Rough figures, taken from calculations and perturbed at random.

Entry for R3c LiNbO3(11-20) on P-3m1 CaMg2Bi2(10-11): approximate r2SCAN+rVV10 with HSE06 band edges VBO (LiNbO₃ − CaMg₂Bi₂) = -4.77 eV.
Method: approximate r2SCAN+rVV10 with HSE06 band edges; property: VBO (Ag₂GeS₃ − ZrO₂); structure: a film of orthorhombic Ag₂GeS₃(100) on monoclinic ZrO₂(111̄); value: 1.82 eV.
The approximate r2SCAN+rVV10 with HSE06 band edges result for the VBO (BaPdS₂ − ScAl₃N₄) of a film of orthorhombic BaPdS₂(010) on monoclinic ScAl₃N₄(010) [wurtzite (11-20)] is 1.0 eV.
Within the approximate r2SCAN+rVV10 with HSE06 band edges approximation, the VBO (AlF₃ − Te) for a film of rhombohedral AlF₃(112̄0) on trigonal Te(101̄0) takes the value -9.7 eV.
Turning to a film of rhombohedral YOF(0001) on cubic ZnS(111)A, the approximate r2SCAN+rVV10 with HSE06 band edges VBO (YOF − ZnS) amounts to about -1.99 eV.
The approximate r2SCAN+rVV10 with HSE06 band edges data give the VBO (HfS₂ − Ca₂AsI) for a film of trigonal HfS₂(0001) on rhombohedral Ca₂AsI(101̄4) as -2.30 eV.
Approximate r2SCAN+rVV10 with HSE06 band edges puts the VBO (Na₃As − CsPbBr₃) for P63/mmc Na3As(0001) on Pm-3m CsPbBr3(100) at about 0.33 eV.
This section concerns a film of tetragonal BaTiO₃(110) on cubic CaF₂(110), whose VBO (BaTiO₃ − CaF₂) in approximate r2SCAN+rVV10 with HSE06 band edges is 2.7 eV.
Method: approximate r2SCAN+rVV10 with HSE06 band edges; property: VBO (HfO₂ − Ge); structure: a film of cubic HfO₂(111) on cubic Ge(111); value: -3.19 eV.
This section concerns R-3m Tl2O(0001) on P21/c Ca3WO6(001), whose VBO (Tl₂O − Ca₃WO₆) in approximate r2SCAN+rVV10 with HSE06 band edges is 2.32 eV.
